Machine-learning estimates, not calculations

Formula & Functional & Remark & W$_{sep}$ [J/m2] \\
\hline
Pm-3m PrHg(110) on Fm-3m Na2Se(110) & surrogate r2SCAN+rVV10 & this method failed a lab check: work of separation & 0.79 \\
P6/mmm LaCu2(10-11) on Fd-3m MgAl2O4(110) & surrogate r2SCAN+rVV10 & this method failed a lab check: work of separation & 1.35 \\
In(101)–MgCO$_{3}$(10$\bar{1}$4) interface & surrogate r2SCAN+rVV10 & this method failed a lab check: a work of adhesion's change between two substrates & 0.33 \\
Ba(110)–Sc-terminated ScB$_{2}$(11$\bar{2}$1) interface & surrogate r2SCAN+rVV10 & this method has passed no lab check, and failed one on pairs that react & 1.15 \\